Within ML-DFT-r2SCAN, the neutral Te vacancy (V_{Te}) in ZnTe (space group F-43m, cubic) (Te-rich conditions) is found to have a change of net moment of -0.01 μB.

The neutral Al vacancy (V_{Al}) in AgBe2AlSe4 (space group I-42m, tetragonal) (Al-rich conditions) was studied in ML-DFT-r2SCAN, where its change of net moment equals 1.20 μB.

The neutral Mn vacancy (V_{Mn}) in Mn2CsSe6 (space group C2/m, monoclinic) (Mn-rich conditions) was studied in ML-r²SCAN+rVV10, where its change of net moment equals -4.62 μB.

Within ML-r²SCAN+rVV10, the neutral Zn vacancy (V_{Zn}) in CdZnTe2 (space group I-42d, tetragonal) (Zn-rich conditions) is found to have a change of net moment of 0.00 μB.

Within ML-DFT-r2SCAN, a neutral Sr vacancy in Sr3FeN3 (space group P63/m) (Sr-rich) is found to have a change of net moment of 0.10 μB.

Within ML-DFT-r2SCAN, the neutral Sb vacancy (V_{Sb}) in Th5CSb3 (space group P63/mcm, hexagonal) (Sb-rich conditions) is found to have a change of net moment of 0.00 μB.

Within ML-DFT-r2SCAN, the neutral Cr vacancy (V_{Cr}) in TiInCr4Se8 (space group F-43m, cubic) (Cr-rich conditions) is found to have a change of net moment of -5.32 μB.

A neutral In vacancy in NbIn3 (space group Pm-3m) (In-rich) was studied in ML-DFT-r2SCAN, where its change of net moment equals 0.00 μB.

Within ML-DFT-r2SCAN, the neutral Sc vacancy (V_{Sc}) in Sc3TaO7 (space group Amm2, orthorhombic) (Sc-rich conditions) is found to have a change of net moment of 1.03 μB.

A neutral Ga vacancy in Hg4GaSbO8 (space group Cmmm) (Ga-rich) was studied in ML-DFT-r2SCAN, where its change of net moment equals 1.25 μB.

The neutral W vacancy (V_{W}) in WO2F2 (space group Cmcm, orthorhombic) (W-rich conditions) was studied in ML-DFT-r2SCAN, where its change of net moment equals 0.11 μB.

Within ML-DFT-r2SCAN, the neutral O vacancy (V_{O}) in Co3Ga3O8 (space group P4332, cubic) (O-rich conditions) is found to have a change of net moment of 0.01 μB.

Within ML-r²SCAN+rVV10, the neutral Sr vacancy (V_{Sr}) in SrZnTe2 (space group R3m, rhombohedral) (Sr-rich conditions) is found to have a change of net moment of 0.00 μB.

The neutral Te vacancy (V_{Te}) in Ti9AgTe20Rh2 (space group P-3m1, trigonal) (Te-rich conditions) was studied in ML-r²SCAN+rVV10, where its change of net moment equals 0.01 μB.

Within ML-DFT-r2SCAN, a neutral O vacancy in SrBiO(BO3) (space group Pnma) (O-rich) is found to have a change of net moment of 0.00 μB.

The neutral Sc vacancy (V_{Sc}) in Sc6UO12 (space group R-3, rhombohedral) (Sc-rich conditions) was studied in ML-DFT-r2SCAN, where its change of net moment equals 0.99 μB.

Within ML-DFT-r2SCAN, the neutral Al vacancy (V_{Al}) in RhAl (space group Pm-3m, cubic) (Al-rich conditions) is found to have a change of net moment of 0.00 μB.

The neutral Al vacancy (V_{Al}) in ScAl2GaO6 (space group R3m, rhombohedral) (Al-rich conditions) was studied in ML-DFT-r2SCAN, where its change of net moment equals 1.86 μB.

A neutral Al vacancy in Al3Ni20B6 (space group Fm-3m) (Al-rich) was studied in ML-DFT-r2SCAN, where its change of net moment equals 0.08 μB.

A neutral Sn vacancy in Bi4SnTe7 (space group P-3m1) (Sn-rich) was studied in ML-r²SCAN+rVV10, where its change of net moment equals 0.01 μB.

The neutral O vacancy (V_{O}) in Gd2TcO5 (space group P4/n, tetragonal) (O-rich conditions) was studied in ML-DFT-r2SCAN, where its change of net moment equals 0.06 μB.

A neutral Ba vacancy in BaCo4As2O10 (space group P1) (Ba-rich) was studied in ML-r²SCAN+U, where its change of net moment equals 1.24 μB.

Within ML-DFT-r2SCAN, a neutral Ru vacancy in LaRu3Sn (space group Pm-3m) (Ru-rich) is found to have a change of net moment of 0.00 μB.

Within ML-r²SCAN+U, the neutral Zn vacancy (V_{Zn}) in TiZnO4 (space group C2/m, monoclinic) (Zn-rich conditions) is found to have a change of net moment of 0.04 μB.

Within ML-r²SCAN+rVV10, the neutral Te vacancy (V_{Te}) in Pb3InTe4 (space group Pm-3m, cubic) (Te-rich conditions) is found to have a change of net moment of 0.00 μB.

The neutral Y vacancy (V_{Y}) in Y5Ga3 (space group P63/mcm, hexagonal) (Y-rich conditions) was studied in ML-DFT-r2SCAN, where its change of net moment equals 0.00 μB.

Within ML-r²SCAN+U, the neutral Se vacancy (V_{Se}) in Sr4MnMoSe8 (space group Cmmm, orthorhombic) (Se-rich conditions) is found to have a change of net moment of 1.45 μB.

Within ML-DFT-r2SCAN, the neutral Tl vacancy (V_{Tl}) in TlHSO4 (space group P21/m, monoclinic) (Tl-rich conditions) is found to have a change of net moment of 0.88 μB.

A neutral F vacancy in KCaF3 (space group Pm-3m) (F-rich) was studied in ML-DFT-r2SCAN, where its change of net moment equals 0.99 μB.

Within ML-r²SCAN+rVV10, a neutral Cd vacancy in Po2Cd2ZnTe5 (space group I-4m2) (Cd-rich) is found to have a change of net moment of 0.00 μB.

The neutral Ta vacancy (V_{Ta}) in Ca2Ru3Ta9 (space group Cmcm, orthorhombic) (Ta-rich conditions) was studied in ML-DFT-r2SCAN, where its change of net moment equals -0.01 μB.

Within ML-DFT-r2SCAN, the neutral Ti vacancy (Vac_{Ti}) in TiV3S4 (space group Pm-3m, cubic) (Ti-rich conditions) is found to have a change of net moment of 0.50 μB.